Machine-learning estimates, not calculations

## rhombohedral LaAlO3 (R-3c), Cu on La's site next to Ta on Al's site
ML-predicted HSE06 hybrid DFT results
binding energy (positive if they attract) (between neutral defects): 7.77 eV

## monoclinic HfO2 (No. 14), substitutional carbon on the hafnium site paired with substitutional tantalum on the hafnium site (CHf–TaHf)
ML-predicted HSE06 hybrid DFT results
binding energy (positive if they attract) (between neutral defects): 0.96 eV

## monoclinic ZrO2 (No. 14), substitutional nitrogen on the oxygen site paired with iron at an interstitial site (N_O–Fe_i)
estimated HSE06 hybrid DFT results
remark: shallow levels aren't counted
transition level above valence band (+1/0): 2.95 eV

## wurtzite GaN (P63mc), Cl on N's site next to interstitial Ga
ML-estimated HSE06 hybrid DFT results
binding energy (positive if they attract) (between neutral defects): 0.68 eV